Estimated by a model fitted to DFT

Formula & Case & Functional & Kinetic barrier to long-range diffusion [eV] \\
\hline
HfO2 & interstitial Bi in the +1 charge state, monoclinic & estimated HSE06 & 2.11 \\